| Compound | Symmetry | Functional | Remark | Result |
|---|---|---|---|---|
| (10-10) N$_5$Nb$_8$ surface | P6$_3$mc | ML-r2SCAN | - | surface energy 2.59 J/m2 |
| potassium metaarsenate | Pnma | ML-r2SCANh | without LO-TO splitting | highest phonon wavenumber at q = 0 (without LO–TO splitting) 960 1/cm |
| junction between ZnTe$_{0.25}$Se$_{0.75}$ and Ga$_{0.5}$In$_{0.5}$As, (001) orientation, at the in-plane lattice constant of InP | - | ML-HSE06 with spin–orbit coupling | this method failed a lab check | ΔE$_v$ (first layer relative to the second layer) -0.47 eV |
| VAu$_2$/AlGaSb$_2$(001) Schottky contact | - | ML-r2SCAN with HSE06 band edges | this method failed a lab check | Schottky barrier height for electrons 0.55 eV |
| Ca$_5$FP$_3$ | P2 | ML-r2SCAN+rVV10 | - | electron effective mass m* 0.79 m_0 |
| amorphous Ta48Ni27Ti25 oxide | - | ML-r2SCAN+rVV10 | a learned potential made the glass | formation energy -2.87 eV atom⁻¹ |
| Sr4BiTe3 | I4/mmm | ML-r2SCAN+rVV10 | - | ω$_p$ 2.19 eV |
| NbAg6Cd | P4/mmm | ML-r2SCAN | - | compression modulus 109 GPa |